Estimates, from a fitted model

# ML-estimated mean atomic volume [Å³]
LaH6C6IO2: 13.11
K3P2Br9: 32.8
K3CoRu5N9O: 14.83
Sr2Ge3S8: 24.6
Ni15Re12Cl10O34: 13.86
K2SiTe4: 36.5
SrMn(SiO3)2 (C2/c): 12.24
KC3O6NH8Cu: 10.28
NaRb2ScB2O6: 13.38
CaIF: 25.0
Rb2GaPWS8: 26.2
Cs2Hg2BiAs3: 33.9
HoTlTe2: 33.5
Ba3SmTe2O9: 17.00
SmIn3(BO3)4 (R32): 10.94
DyTi2Sn4: 21.9